{"compound": "amorphous Mg53W47 oxynitride with 6% N", "method": "ML-r²SCAN+rVV10", "remark": "a learned potential made the glass", "formation energy [eV per atom]": -2.5}
{"compound": "RhGa2", "space_group": "Fd-3m", "method": "ML-r2SCAN", "plasma energy ħω_p [eV]": 4.5}
{"compound": "monoclinic Na2KAlH6 (sodium potassium aluminum hydride)", "space_group": "P21/c, #14", "method": "ML-HSE06", "predicted VBM–CBM gap [eV]": 4.0}
{"compound": "25.8Al2O3–35.2ZrO2–31.4SiO2–7.5TiO2 glass (mol%)", "method": "ML-r²SCAN with HSE06's shift", "remark": "a learned potential made the glass; this method failed a lab check", "predicted optical gap E_opt from Tauc extrapolation [eV]": 4.7}
{"compound": "selenium in tantalum at 800 K", "method": "ML-r2SCAN", "free energy change per solute atom on segregation from the bulk to grain boundaries [eV]": -1.7}
{"compound": "monoclinic C7H5I2O2Re", "space_group": "C2/m, #12", "method": "ML-HSE06", "predicted VBM–CBM gap [eV]": 2.6}
{"compound": "orthorhombic DyMnNi3Pd2W9(001) slab", "space_group": "Pnma, #62", "method": "ML-r2SCAN", "work function Φ [eV]": 3.8}
{"compound": "amorphous Si87Mg13 oxide", "method": "ML-r2SCAN", "remark": "a learned potential made the glass", "predicted Eg (with band tails) [eV]": 4.7}
{"compound": "cubic Ti2Co6B (titanium cobalt boride)", "space_group": "Fm-3m, #225", "method": "ML-r2SCAN", "predicted VBM–CBM gap [eV]": 0.0}
{"compound": "YCuTe2O8", "space_group": "P2/c", "method": "ML-r2SCAN", "effective hole mass [m0]": 6}
{"compound": "orthorhombic Al4SbP3", "space_group": "Amm2, #38", "method": "ML-r²SCAN+rVV10", "mean κ_lat at 300 K with no phonon–isotope scattering (r2SCAN phonon BTE) [W m⁻¹ K⁻¹]": 34}
{"compound": "Mo", "space_group": "Im-3m", "system": "dilute As solute", "method": "ML-r2SCAN", "ΔH_sol (elemental solute reference) [eV]": 0.5}
{"compound": "GaSnF6", "space_group": "R-3", "method": "ML-HSE06", "electronic dielectric constant": 2.4}
{"compound": "CaHgTi2O6", "space_group": "Ama2", "system": "(120) surface", "method": "ML-r2SCAN", "surface formation energy [J/m²]": 1.0}
{"compound": "BaAg2Au8", "space_group": "C2/m", "method": "ML-r2SCAN", "predicted VBM–CBM gap [eV]": 0.0}
{"compound": "PdAu3Si2", "space_group": "Pmc21", "method": "ML-r2SCAN", "plasma energy ħω_p [eV]": 4.1}
{"compound": "rhombohedral CaPbB2O6", "space_group": "R3, #146", "method": "ML-HSE06", "predicted VBM–CBM gap [eV]": 3.2}
{"compound": "orthorhombic KHgCl3 (potassium mercury chloride)", "space_group": "Pnma, #62", "method": "ML-r²SCAN+rVV10", "predicted VBM–CBM gap [eV]": 2.8}
{"compound": "tetragonal BaSr2Ti2GeO9", "space_group": "P4/mmm, #123", "method": "ML-r²SCAN+rVV10", "effective hole mass [m0]": 1.9}
{"compound": "Cs4K4BaNi5O10", "space_group": "P-4", "method": "ML-r²SCAN+rVV10", "bulk modulus B0 [GPa]": 40}
{"compound": "Re(0001) on LaOCl(001) (matlockite structure)", "method": "ML-r²SCAN+rVV10 with HSE06 band edges", "Schottky barrier height for electrons [eV]": 1.7}
{"compound": "junction between ZnSe and HgZnSe (Hg content 31.25%) on Ge(110)", "method": "ML-HSE06+SOC", "remark": "this method failed a lab check", "valence-band edge of the first layer above that of the second layer [eV]": -0.4}
{"compound": "trigonal Cr5S8 (chromium sulfide)", "space_group": "P3m1, #156", "system": "(01-11) surface", "method": "ML-r2SCAN", "surface formation energy [J/m²]": 0.6}
{"compound": "CH3I", "space_group": "Pnma", "method": "ML-r²SCAN+rVV10", "remark": "without LO-TO splitting", "highest-frequency Γ mode without LO–TO splitting [1/cm]": 3159}
{"compound": "orthorhombic Tl2HgSe2 (thallium mercury selenide)", "space_group": "Pbam, #55", "method": "ML-r²SCANh", "predicted VBM–CBM gap [eV]": 1.2}
{"compound": "rhombohedral ZnInAsTe", "space_group": "R3m, #160", "system": "Sn_As, in the growth environment that most promotes this defect", "method": "ML-r²SCAN+rVV10 with HSE06 band edges", "remark": "further charges may be stable", "midgap formation energy [eV]": 1.0}
{"compound": "Pt3Sn(111) in contact with BeAl2O4(100) (olivine type)", "method": "ML-r²SCAN+rVV10 with HSE06 band edges", "Schottky barrier height for electrons [eV]": 5.6}
{"compound": "As10Zn24W8Se58 glass", "method": "ML-r²SCAN+rVV10", "remark": "a learned potential made the glass", "Young's modulus (Y) [GPa]": 28}
{"compound": "amorphous Hf43Co34Nb13Zr10 oxide", "method": "ML-r²SCAN with HSE06's shift", "remark": "a learned potential made the glass; this method failed a lab check", "predicted optical gap E_opt from Tauc extrapolation [eV]": 4.2}
{"compound": "Co15Si17O48", "space_group": "P1", "method": "ML-r²SCAN+U", "bulk modulus B0 [GPa]": 78}
{"compound": "rhombohedral CaMnO3 (calcium manganite)", "space_group": "R-3, #148", "system": "(0001) surface", "method": "ML-r²SCAN+U", "surface formation energy [J/m²]": 0.9}
{"compound": "77.8TiO2–8.1Nb2O5–14.1GeO2 glass (mol%)", "method": "ML-r²SCAN+rVV10", "remark": "a learned potential made the glass", "Young's modulus (Y) [GPa]": 105}